Estimates from a network trained on simulations for possibly hypothetical materials (not simulated directly).

[ML-r²SCAN + spin-orbit coupling] Fr5HBr4 in No. 139: conduction spin splitting coefficient α = 0.0000 eV Å